Surrogate-model predictions

R-3m Y2C(0001) on I4/mmm Gd2BiO2(101) | ML-r2SCAN+rVV10 | work of separation per unit area: 2.19 J/m2
C2/m NbSb2(20-1) on Fd-3m ZrW2(100) | ML-r2SCAN+rVV10 | work of separation per unit area: 3.19 J/m2
ZrSi(010)/Er(0001) interface | ML-r2SCAN+rVV10 | work of separation per unit area: 2.97 J/m2
TiTc(110)/Mo2N(100) interface | ML-r2SCAN+rVV10 | work of separation per unit area: 4.63 J/m2
Ba4Sb2O(101)/SrN6(011) interface | ML-r2SCAN+rVV10 | work of separation per unit area: 0.44 J/m2
ThNi2(0001)/Sr3P2O8(0001) interface | ML-r2SCAN+rVV10 (remark: this method failed a lab check: work of separation) | work of separation per unit area: 0.67 J/m2
Ti2InN(0001)/CuInSe2(101) interface | ML-r2SCAN+rVV10 (remark: this method failed a lab check: work of separation) | work of separation per unit area: 3.04 J/m2
YPo(100)/ScPt(110) interface | ML-r2SCAN+rVV10 | work of separation per unit area: 1.33 J/m2
P63/mmc NbSe2(0001) on Immm Nb3B4(001) | ML-r2SCAN+rVV10 | work of separation per unit area: 2.63 J/m2
TiN(001)/CrB-structured TaB(101) interface | ML-r2SCAN+rVV10 (remark: this method has passed no lab check, and failed one on pairs that react) | interface separation energy: 2.11 J/m2
ZrGe2(010)/Sr3Ti2O7(001) interface | ML-r2SCAN+rVV10 (remark: this method failed a lab check: work of separation) | work of separation per unit area: 2.37 J/m2
ZrTe3(001)/NbP(001) interface | ML-r2SCAN+rVV10 | work of separation per unit area: 2.23 J/m2
BaNbO3(110)/YPt3(110) interface | ML-r2SCAN+rVV10 | work of separation per unit area: 2.82 J/m2
P4/mmm BaNb4O6(001) on I4/mcm CuAl2(110) | ML-r2SCAN+rVV10 | work of separation per unit area: 1.3 J/m2
Fm-3m LaMg3(100) on Fm-3m SrF2(110) | ML-r2SCAN+rVV10 (remark: this method failed a lab check: work of separation) | work of separation per unit area: 0.56 J/m2
TaRu(101)/CdZnTe2(001) [zincblende (100)] interface | ML-r2SCAN+rVV10 (remark: this method failed a lab check: work of separation) | work of separation per unit area: 1.62 J/m2